Learned estimates of DFT results (not first-principles results)

ML-r²SCAN run on HfTiC (#123), Ti and Hf on each other's sites, charge: 0 finished: formation energy of a close antisite pair = 0.33 eV
ML-r²SCAN run on Co3W (#225), Co and W on each other's sites, charge: 0 finished: formation energy of a close antisite pair = 0.48 eV
ML-r²SCAN run on orthorhombic perovskite SrHfO3 (#62), Sr and Hf on each other's sites, charge: 0 finished: formation energy of a close antisite pair = 4.15 eV
ML-r²SCAN run on Cu5Sn2S7 (#9), Cu and Sn on each other's sites, charge: 0 finished: formation energy of a close antisite pair = 1.12 eV
ML-r²SCAN run on ZrMo3O6 (#148), Mo and Zr on each other's sites, charge: 0 finished: formation energy of a close antisite pair = 0.42 eV
ML-r²SCAN run on Ca3Pd6Ga2 (#229), Pd and Ga on each other's sites, charge: 0 finished: formation energy of a close antisite pair = 1.26 eV
ML-r2SCAN+rVV10 run on Sn3Se4 (#166), Sn and Se on each other's sites, charge: 0 finished: formation energy of a close antisite pair = 1.74 eV
ML-r²SCAN run on VPt3 (Pm-3m), V and Pt on each other's sites, charge: 0 finished: formation energy of a close antisite pair = 1.16 eV
ML-r²SCAN run on Ag2HgSiSeS3 (#8), Ag and Hg on each other's sites, charge: 0 finished: formation energy of a close antisite pair = 0.08 eV
ML-r²SCAN run on CuGa3As2Se2 (P-4m2), Cu and Ga on each other's sites, charge: 0 finished: formation energy of a close antisite pair = 0.61 eV
ML-r²SCAN run on CsEuW2O8 (#74), W and Eu on each other's sites, charge: 0 finished: formation energy of a close antisite pair = 3.76 eV
ML-r²SCAN run on MgZr2N3 (#12), Zr and Mg on each other's sites, charge: 0 finished: formation energy of a close antisite pair = -0.09 eV
ML-r²SCAN run on La3NiSO6 (#36), La and Ni on each other's sites, charge: 0 finished: formation energy of a close antisite pair = 3.01 eV
ML-r²SCAN run on TiPdSi (#62), Pd and Ti on each other's sites, charge: 0 finished: formation energy of a close antisite pair = 2.17 eV
ML-r²SCAN run on TiMn6In6 (#191), Ti and In on each other's sites, charge: 0 finished: formation energy of a close antisite pair = 0.77 eV
ML-r²SCAN run on Zr4Mo4PdPt3 (#164), Mo and Pd on each other's sites, charge: 0 finished: formation energy of a close antisite pair = 0.50 eV